dipotassium sodium citrate [P1̄, #2]
functional: ML-HSE06 hybrid DFT
predicted E_g: 6.31 eV

Ba₂₄Sr₁₁ZrO₃₆ [Pmmm, #47]
functional: ML-HSE06 hybrid DFT
predicted E_g: 0.00 eV

triarsenic acid [P1̄, #2]
functional: ML-HSE06 hybrid DFT
predicted E_g: 5.47 eV

Zr8O3N6 [R-3m]
functional: ML-HSE06 hybrid DFT
predicted E_g: 0.00 eV